Surrogate-model predictions

alpha-Al2O3 (space group R-3c), Fe_Al-Ge_Al complex by ML-estimated HSE06 (remark: shallow levels aren't counted) → ε(+1/0) − E_V 3.65 eV
4H-SiC (space group P63mc), substitutional N on the C sublattice next to a Be_i interstitial by ML-HSE06 → binding energy (positive if they attract) (N_C(+1) + Be_i(0) → N_C–Be_i(+1)) 0.39 eV
monoclinic HfO2 (space group P21/c), arsenic in place of one hafnium atom next to beryllium substituting for hafnium by ML-HSE06 (remark: shallow levels aren't counted) → +1/-1 level relative to the VBM 1.34 eV